These calculated values have been blurred a little, so none is exact

With approximate HSE06, we obtain for the C_O–In_Hf pair in baddeleyite-type HfO₂ an association energy ((C_O–In_Hf)⁰ from C_O⁺¹ + In_Hf⁻¹, positive if bound) of 0.59 eV.

Calculations on the Mg_Si–Sc_Si pair in 4H-SiC with approximate HSE06 yield an association energy ((Mg_Si–Sc_Si)⁺¹ from Mg_Si⁺¹ + Sc_Si⁰, positive if bound) of -0.03 eV.

Calculations on the F_O–Ga_Zr pair in baddeleyite (ZrO₂) with approximate HSE06 yield an association energy ((F_O–Ga_Zr)⁰ from F_O⁺¹ + Ga_Zr⁻¹, positive if bound) of 0.82 eV.